ML estimates for possibly hypothetical materials (not first-principles results).

With ML-r2SCAN+rVV10 shifted to the HSE06 gap, we obtain for H3OSbF6 (P-1) a n(589 nm) of 1.43. With ML-r2SCAN shifted to the HSE06 gap with spin–orbit coupling, we obtain for Y2ZnI8 (C2/m) a n(589 nm) of 2.23. With ML-r2SCAN+rVV10 shifted to the HSE06 gap, we obtain for AlPS4 (P222) a n(589 nm) of 2.11. With ML-r2SCAN+rVV10 shifted to the HSE06 gap, we obtain for C9H6BiS (Pc) a n(589 nm) of 2.26. With ML-r2SCAN shifted to the HSE06 gap, we obtain for RuTi2O6 (P4_2/mnm) a n(589 nm) of 3.12. Calculations on PuCdNa2S4 (P2/m) with ML-r2SCAN shifted to the HSE06 gap yield a n(589 nm) of 2.62. Calculations on Be2Sr3O5 (I4/mcm) with ML-r2SCAN shifted to the HSE06 gap yield a n(589 nm) of 1.80. Calculations on HfFe2Sr3O8 (Pm) with ML-r2SCAN shifted to the HSE06 gap yield a n(589 nm) of 2.09. Calculations on Al2Si2O7 (Pnma) with ML-r2SCAN shifted to the HSE06 gap yield a n(589 nm) of 1.61. Calculations on CrCs2RbH6 (Pnnm) with ML-r2SCAN shifted to the HSE06 gap yield a n(589 nm) of 1.73. Calculations on NH4MgI3 (Pnma) with ML-r2SCAN shifted to the HSE06 gap with spin–orbit coupling yield a n(589 nm) of 1.95. With ML-r2SCAN shifted to the HSE06 gap with spin–orbit coupling, we obtain for GdInO3 (Pnma) a n(589 nm) of 2.09.